Machine-learning estimates, not calculations

At the ML-estimated HSE06 level, a complex of a P substitutional on N and a Si substitutional on B (PN–SiB) in c-boron nitride shows a binding energy (positive if they attract) (Fermi level at mid-gap) of -0.46 eV.

According to ML-estimated HSE06, a complex of an O substitutional on Te and a W substitutional on Zn (OTe–WZn) in zinc-blende ZnTe has a binding energy (positive if they attract) (O_Te(0) + W_Zn(+2) → O_Te–W_Zn(+2)) of 0.33 eV.

At the ML-predicted HSE06 level, a complex of a substitutional B impurity and an interstitial O atom (B_C–O_i) in carbon in Fd-3m, No. 227 shows a binding energy (positive if they attract) (B_C(-1) + O_i(-2) → B_C–O_i(-3)) of -1.49 eV.

According to ML-HSE06, a complex of a Ni substitutional on C and a C monovacancy (NiC–VC) in 4H-silicon carbide has a binding energy (positive if they attract) (Ni_C(-1) + v_C(0) → Ni_C–v_C(-1)) of 2.59 eV.

According to ML-predicted HSE06, a complex of an interstitial Na atom and an interstitial vanadium atom in silicon-I has a binding energy (positive if they attract) (Fermi level at mid-gap) of -0.06 eV.

According to surrogate HSE06, In on Si's site next to Nb on Si's site in beta-Si3N4 in P63/m has a binding energy (positive if they attract) (between neutral defects) of 3.43 eV.

According to surrogate HSE06, Cl on O's site next to Hf on La's site in hexagonal La2O3 in P-3m1 has a binding energy (positive if they attract) (Cl_O(+1) + Hf_La(+1) → Cl_O–Hf_La(+2)) of 0.43 eV.

According to ML-predicted HSE06, a complex of a Ta substitutional on Hf and a Ti substitutional on Hf (TaHf–TiHf) in hafnium oxide in Pca21, No. 29 has a binding energy (positive if they attract) (Ta_Hf(-1) + Ti_Hf(-1) → Ta_Hf–Ti_Hf(-2)) of 0.12 eV.

At the ML-HSE06 level, a complex of a La substitutional on Zr and a W substitutional on Zr (LaZr–WZr) in monoclinic zirconia shows a binding energy (positive if they attract) (between neutral defects) of 3.19 eV.

At the estimated HSE06 level, Al on Ce's site next to Mg on Ce's site in ceria (CeO2) in Fm-3m shows a binding energy (positive if they attract) (Al_Ce(+1) + Mg_Ce(+1) → Al_Ce–Mg_Ce(+2)) of 1 eV.

At the ML-predicted HSE06 level, Mo on In's site next to Mo on In's site in zinc-blende InP in F-43m shows a binding energy (positive if they attract) (Mo_In(+2) + Mo_In(+2) → Mo_In–Mo_In(+4)) of -0.74 eV.

According to ML-predicted HSE06, a complex of a Ge substitutional on Cd and an interstitial Ni atom (Ge_Cd–Ni_i) in sphalerite-type cadmium telluride has a binding energy (positive if they attract) (Fermi level at mid-gap) of 0.19 eV.

At the estimated HSE06 level, a complex of an As substitutional on N and a Lu substitutional on Ga (AsN–LuGa) in wurtzite gallium nitride shows a binding energy (positive if they attract) (As_N(0) + Lu_Ga(0) → As_N–Lu_Ga(0)) of -0.36 eV.

According to surrogate HSE06, a complex of a Li substitutional on Ga and an interstitial K atom (Li_Ga–K_i) in β-gallium oxide in C2/m, No. 12 has a binding energy (positive if they attract) (Li_Ga(0) + K_i(+1) → Li_Ga–K_i(+1)) of 0.9 eV.

According to ML-HSE06, a complex of a Ga substitutional on O and a La substitutional on Hf (GaO–LaHf) in ordered Hf0.5Zr0.5O2 in Pc, No. 7 (ordered mixed crystal) has a binding energy (positive if they attract) (Ga_O(+3) + La_Hf(-1) → Ga_O–La_Hf(+2)) of 0.98 eV.

At the surrogate HSE06 level, a complex of a Li substitutional on Be and a Be monovacancy (LiBe–VBe) in alpha-beryllium oxide shows a binding energy (positive if they attract) (Fermi level at the conduction band's bottom) of -1.16 eV.

At the ML-estimated HSE06 level, a complex of a P substitutional on As and an Y substitutional on Ga (PAs–YGa) in ZB gallium arsenide shows a binding energy (positive if they attract) (P_As(0) + Y_Ga(0) → P_As–Y_Ga(0)) of 0.15 eV.

At the ML-estimated HSE06 level, a complex of a Mn substitutional on Ca and a Nb substitutional on Ca (MnCa–NbCa) in cubic calcium fluoride shows a binding energy (positive if they attract) (between neutral defects) of 1.29 eV.

At the surrogate HSE06 level, Te on O's site next to interstitial K in bixbyite In2O3 in Ia-3 shows a binding energy (positive if they attract) (between neutral defects) of 0.15 eV.

At the ML-HSE06 level, a complex of a Nb substitutional on Al and a Ti substitutional on Al (NbAl–TiAl) in sapphire (alumina) shows a binding energy (positive if they attract) (between neutral defects) of 0.59 eV.

According to ML-estimated HSE06, a complex of a N substitutional on O and an interstitial Fe atom (N_O–Fe_i) in α-quartz silica has a binding energy (positive if they attract) (N_O(0) + Fe_i(+1) → N_O–Fe_i(+1)) of 2.01 eV.

According to surrogate HSE06, Fe on Al's site next to interstitial Cu in zinc-blende AlAs in F-43m has a binding energy (positive if they attract) (between neutral defects) of 1.83 eV.

At the ML-estimated HSE06 level, a complex of a Be substitutional on Si and an interstitial H atom (Be_Si–H_i) in zinc-blende Si0.5Ge0.5 (ordered mixed crystal) shows a binding energy (positive if they attract) (Be_Si(-2) + H_i(+1) → Be_Si–H_i(-1)) of 1.24 eV.

At the surrogate HSE06 level, a complex of a B substitutional on Sc and a Fe substitutional on Sc (BSc–FeSc) in cubic scandium oxide shows a binding energy (positive if they attract) (B_Sc(-1) + Fe_Sc(-1) → B_Sc–Fe_Sc(-2)) of 0.44 eV.